formula; space group; case; method; result
Se8H10O8P2Nb; P21/c, monoclinic; -; ML-r²SCAN+rVV10 shifted to the HSE06 gap; Abbe number 14.3
Pb4RbS8; R-3m, rhombohedral; -; ML-r2SCAN; cohesive energy 3.17 eV/atom
MnSnSO6; P42nm; at 300 K; ML-r²SCAN+U; frequency below which heat is carried (50%) 75.7 cm-1
Ta4Ga3BiMo4O24; P42nm; -; ML-r2SCAN; magnetisation 0.006 T